Learned estimates of DFT results for materials that may not exist (not calculations)

Crystal & Space group & Case & Method & Remark & Result \\
\hline
Cs2Ni3F8 & R-3, rhombohedral & at 300 K & ML-r2SCAN+U & - & monoisotopic lattice thermal conductivity 1.96 W/mK \\
ZnYZrN3 & P3112, trigonal & - & ML-r2SCAN meta-GGA & - & predicted E_gap 1.73 eV \\
PtAl2 on Ge(110) & - & - & ML-r2SCAN with HSE06 band edges & this method failed a lab check & n-type Schottky barrier 0.65 eV \\
monolayer PdS2 on Pt(111) & - & - & ML-r2SCAN+rVV10 with HSE06 band edges & this method failed a lab check & n-type Schottky barrier 0.79 eV \\
Cs3LiS2 & P21/m & temperature: 300 & ML-r2SCAN+rVV10 & - & lattice contribution to the thermal conductivity at 300 K (directional average, single isotope per element, r2SCAN + BTE) 0.59 W/mK \\
P63mc ZnO(11-20) on P42/mnm TiO2(110), fit 2 & - & - & ML-r2SCAN+rVV10 with HSE06 band edges & - & VBO (ZnO relative to TiO2) 0.54 eV \\
LuTa3O9 & P21/m, monoclinic & point defect Li(i) & an ML model of the study of a defect (r2SCAN, against HSE06's band edges, with one trapped carrier's self-interaction removed) & further charges may be stable & ΔHf of the defect at EF = E_VBM + Eg/2 in its most favorable growth limit -1.58 eV \\
ordered La2Se1.5S1.5(11-20) slab & R3m, rhombohedral & - & an ML model of the study of adsorption in HSE06 (starting from r2SCAN+rVV10's structures) & - & energy of adsorption of CO from the Heyd–Scuseria–Ernzerhof (HSE06) functional -0.47 eV \\